Estimated by a model fitted to DFT

Formula & Method & Work of separation W_sep [J/m^2] \\
\hline
cubic cobalt disilicide (111)/orthorhombic FeAl6(001) junction & ML-estimated r2SCAN+rVV10 & 2.79 \\
P21/m TaSe3(001) on I-4 Ti3Ge(110) & ML-estimated r2SCAN+rVV10 & 1.96 \\